Rough figures, taken from calculations and perturbed at random

crystal	case	method	result
β-Ga2O3	complex of a Fe atom occupying a Ga site and Zr replacing a Ga atom	approximate HSE06	+1/0 level, VBM-referenced 2.95 eV
wurtzite AlN	interstitial N	approximate HSE06	(+1/0) level measured from the valence band maximum 2.33 eV